We used a machine-learned model to estimate what the named method would give for every value below; these are not calculations or measurements. Some random noise has been added.

This section concerns an overlayer of Ba(110) on fluorite-type ThO2(111) with 6.6e14 atoms/cm² of Mg at the buried interface (remark: this method failed a lab check: a work of adhesion's change between two substrates), whose relaxed separation energy per unit area in estimated r2SCAN+rVV10 is 0.7 J/m².
Our estimated r2SCAN estimate of the energy of segregation (dopant at the optimal interface site minus dopant in the semiconductor) for Si at a site normally held by Ge at the interface of amorphous La2O3 on Ge(001) (remark: an idealized interface; a learned potential made the glass) is -2.7 eV.
This section concerns a substitutional As atom located at the Ge(110)/Nb3Ge boundary (remark: an idealized interface), whose segregation energy (negative when the best interface site is more stable than a site inside the semiconductor) in estimated r2SCAN is -1.58 eV.
With the estimated r2SCAN functional, the segregation energy (final minus initial energy as the dopant leaves the semiconductor interior for the best interface site) for a single Ga atom replacing Si placed at the TaNi2-on-Si(111) interface (remark: an idealized interface) works out to -0.6 eV.
